Estimated by a model fitted to DFT

tetragonal Nb₃Si₂(110) deposited on cubic strontium telluride (100) | ML-predicted r2SCAN+rVV10 (remark: this method failed a lab check: work of separation) | work of separation W_sep: 1.07 J/m^2
C2/m TaSb2(20-1) on I4/m Ti5Te4(110) | ML-predicted r2SCAN+rVV10 | work of separation W_sep: 1.02 J/m^2
tetragonal Hf₃Te₂(001) deposited on tungsten(110) [Im3̄m] | ML-predicted r2SCAN+rVV10 | work of separation W_sep: 1.45 J/m^2
Im-3m Li(100) on I4/mcm CuAl2(110) | ML-predicted r2SCAN+rVV10 | work of separation W_sep: 1.85 J/m^2
titanium disilicide (010) [Cmcm] deposited on cubic zinc selenide (100) | ML-predicted r2SCAN+rVV10 (remark: this method failed a lab check: work of separation) | work of separation W_sep: 1.42 J/m^2
cubic Nb₃Au(110) deposited on tantalum nitride (101̄0) [P6̄2m] | ML-predicted r2SCAN+rVV10 | work of separation W_sep: 4.58 J/m^2
hexagonal molybdenum phosphide (101̄1) deposited on orthorhombic niobium monoboride (010) | ML-predicted r2SCAN+rVV10 | work of separation W_sep: 4.4 J/m^2
hexagonal aluminum nitride (112̄0) deposited on cubic lanthanum aluminate (110) | ML-predicted r2SCAN+rVV10 | work of separation W_sep: 2.39 J/m^2
orthorhombic calcium zirconate (001) deposited on cubic zinc aluminate (110) | ML-predicted r2SCAN+rVV10 | work of separation W_sep: 2.87 J/m^2
P63/mmc Hf(10-10) on R-3m PdCoO2(01-12) | ML-predicted r2SCAN+rVV10 | work of separation W_sep: 4.12 J/m^2
cubic palladium diantimonide (110) deposited on cubic gallium phosphide (110) | ML-predicted r2SCAN+rVV10 (remark: this method failed a lab check: work of separation) | work of separation W_sep: 1.24 J/m^2
Fd-3m LaNi2(111) on Pm-3m YZn(100) | ML-predicted r2SCAN+rVV10 | work of separation W_sep: 2.55 J/m^2
tetragonal dinickel boride (110) deposited on tetragonal dicobalt boride (110) | ML-predicted r2SCAN+rVV10 | work of separation W_sep: 6.6 J/m^2
hexagonal Zr₅Si₃(0001) deposited on orthorhombic Pd₂B(010) | ML-predicted r2SCAN+rVV10 | work of separation W_sep: 3.8 J/m^2
tetragonal Ca₄Sb₂O(001) deposited on cubic calcium oxide (100) | ML-predicted r2SCAN+rVV10 | work of separation W_sep: 0.72 J/m^2
cubic LuMg(111) deposited on cubic niobium(100) | ML-predicted r2SCAN+rVV10 | work of separation W_sep: 2.89 J/m^2
calcium(111) on top of tungsten disilicide (110) (molybdenum disilicide structure) | ML-predicted r2SCAN+rVV10 (remark: this method has passed no lab check, and failed one on pairs that react) | work of separation W_sep: 2.17 J/m^2
tetragonal dizirconium silicide (101) deposited on rhombohedral titanium(III) oxide (112̄0) | ML-predicted r2SCAN+rVV10 | work of separation W_sep: 2.1 J/m^2
trigonal platinum diselenide (0001) deposited on orthorhombic Ca₃VN₃(010) | ML-predicted r2SCAN+rVV10 (remark: this method failed a lab check: work of separation) | work of separation W_sep: 0.84 J/m^2
tetragonal InGaSb₂(100) [zincblende (110)] deposited on cubic Li₂AgSb(110) | ML-predicted r2SCAN+rVV10 | work of separation W_sep: 1.16 J/m^2
hexagonal praseodymium bromide (112̄0) deposited on tetragonal Sr₄As₂O(101) | ML-predicted r2SCAN+rVV10 | work of separation W_sep: 0.51 J/m^2
hexagonal palladium silicide (0001) deposited on hexagonal strontium(0001) | ML-predicted r2SCAN+rVV10 | work of separation W_sep: 2.11 J/m^2
nickel(001) on top of boron nitride (110) (zinc blende structure) | ML-predicted r2SCAN+rVV10 (remark: this method failed its lab check) | work of separation W_sep: 2.33 J/m^2
cubic ruthenium aluminide (100) deposited on rhombohedral aluminum carbide (0001) | ML-predicted r2SCAN+rVV10 (remark: this method failed a lab check: work of separation) | work of separation W_sep: 3.75 J/m^2
Ba(110) on WB(112) (α-MoB structure) | ML-predicted r2SCAN+rVV10 (remark: this method has passed no lab check, and failed one on pairs that react) | work of separation W_sep: 2.09 J/m^2
cubic vanadium nitride (100) deposited on cubic thallium bromide (110) | ML-predicted r2SCAN+rVV10 (remark: this method failed a lab check: work of separation) | work of separation W_sep: 0.57 J/m^2
hexagonal PtSn(101̄0) deposited on tetragonal SrZnF₄(101) | ML-predicted r2SCAN+rVV10 (remark: this method failed a lab check: work of separation) | work of separation W_sep: 0.77 J/m^2
cubic ScPd₃(100) deposited on trigonal zirconium ditelluride (0001) | ML-predicted r2SCAN+rVV10 | work of separation W_sep: 1.64 J/m^2
orthorhombic Y₃Ge₄(001) deposited on orthorhombic platinum monogermanide (001) | ML-predicted r2SCAN+rVV10 | work of separation W_sep: 2.08 J/m^2
cubic iridium(100) deposited on tetragonal Ta₅Ge₃(110) | ML-predicted r2SCAN+rVV10 | work of separation W_sep: 6.02 J/m^2
hexagonal Ta₅N₆(0001) deposited on hexagonal beryllium oxide (101̄0) | ML-predicted r2SCAN+rVV10 (remark: this method failed a lab check: work of separation) | work of separation W_sep: 2.03 J/m^2
P63/mmc Be(10-11) on Im-3m Ta(100) | ML-predicted r2SCAN+rVV10 | work of separation W_sep: 3.95 J/m^2